Machine-learning estimates for real and hypothetical materials (not simulated directly):

Within ML-r2SCAN+D3, amorphous Si9S91 (remark: a learned potential made the glass) is found to have an energy of formation of -0.15 eV atom⁻¹.
amorphous Rh61Te39 oxide was studied in ML-r²SCAN (remark: a learned potential made the glass), where its energy of formation equals -1.63 eV atom⁻¹.
melt-quenched amorphous Si29.5Sc8.8O40.7N21 was studied in ML-r²SCAN (remark: a learned potential made the glass), where its energy of formation equals -2.37 eV atom⁻¹.
Within ML-r²SCAN, amorphous Si79Al17Ta4 oxide (remark: a learned potential made the glass) is found to have an energy of formation of -2.93 eV atom⁻¹.
amorphous As25Ge11Se64 was studied in ML-r2SCAN+D3 (remark: a learned potential made the glass), where its energy of formation equals -0.07 eV atom⁻¹.
melt-quenched amorphous Te-Si-As (23 at.% Si and 17 at.% As, balance Te) was studied in ML-r2SCAN+D3 (remark: a learned potential made the glass), where its energy of formation equals 0.05 eV atom⁻¹.
melt-quenched amorphous As-Se-Si (46 at.% Se and 7 at.% Si, balance As) was studied in ML-r2SCAN+D3 (remark: a learned potential made the glass), where its energy of formation equals -0.06 eV atom⁻¹.
amorphous As60Sr40 oxynitride with 40% N was studied in ML-r²SCAN (remark: a learned potential made the glass), where its energy of formation equals -1.74 eV atom⁻¹.
melt-quenched amorphous As-S-Ga (45 at.% S and 7 at.% Ga, balance As) was studied in ML-r2SCAN+D3 (remark: a learned potential made the glass), where its energy of formation equals -0.11 eV atom⁻¹.
Within ML-r²SCAN, amorphous As47Sr45Ti8 oxide (remark: a learned potential made the glass) is found to have an energy of formation of -2.63 eV atom⁻¹.
Within ML-r²SCAN, amorphous As94Mg6 oxynitride with 35% N (remark: a learned potential made the glass) is found to have an energy of formation of -1.27 eV atom⁻¹.
amorphous Al53Si24Y16Ti7 oxide was studied in ML-r²SCAN (remark: a learned potential made the glass), where its energy of formation equals -3.20 eV atom⁻¹.
Within ML-r2SCAN+D3, melt-quenched amorphous Se-Ge-As (15 at.% Ge and 10 at.% As, balance Se) (remark: a learned potential made the glass) is found to have an energy of formation of -0.07 eV atom⁻¹.
amorphous Ge57Y37Sc6 oxynitride with 27% N was studied in ML-r²SCAN (remark: a learned potential made the glass), where its energy of formation equals -2.31 eV atom⁻¹.
amorphous Ta59S41 oxide was studied in ML-r²SCAN (remark: a learned potential made the glass), where its energy of formation equals -2.55 eV atom⁻¹.
Within ML-r²SCAN, amorphous Sr61Sc19Si20 oxide (remark: a learned potential made the glass) is found to have an energy of formation of -3.22 eV atom⁻¹.
Within ML-r²SCAN, melt-quenched amorphous Si-Ti-Al-O (cation ratio Si:Ti:Al = 83:11:6) (remark: a learned potential made the glass) is found to have an energy of formation of -2.95 eV atom⁻¹.
melt-quenched amorphous silicon titanium strontium oxide (Si0.49Ti0.46Sr0.05O1.95) was studied in ML-r²SCAN (remark: a learned potential made the glass), where its energy of formation equals -2.97 eV atom⁻¹.
Within ML-r2SCAN+D3, melt-quenched amorphous Se-Ge-Si (42 at.% Ge and 14 at.% Si, balance Se) (remark: a learned potential made the glass) is found to have an energy of formation of -0.10 eV atom⁻¹.
melt-quenched amorphous As-Te-Se-Sb (34 at.% Te, 20 at.% Se and 9 at.% Sb, balance As) was studied in ML-r2SCAN+D3 (remark: a learned potential made the glass), where its energy of formation equals 0.05 eV atom⁻¹.
Within ML-r²SCAN, melt-quenched amorphous scandium silicon magnesium oxide (Sc0.67Si0.19Mg0.14O1.525) (remark: a learned potential made the glass) is found to have an energy of formation of -3.39 eV atom⁻¹.
melt-quenched amorphous silicon scandium titanium oxide (Si0.65Sc0.18Ti0.17O1.91) was studied in ML-r²SCAN (remark: a learned potential made the glass), where its energy of formation equals -3.06 eV atom⁻¹.
Within ML-r2SCAN+D3, melt-quenched amorphous Te-Si (15 at.% Si, balance Te) (remark: a learned potential made the glass) is found to have an energy of formation of 0.08 eV atom⁻¹.
melt-quenched amorphous Si15Sr14.1Y12.5O49.7N8.8 was studied in ML-r²SCAN (remark: a learned potential made the glass), where its energy of formation equals -3.03 eV atom⁻¹.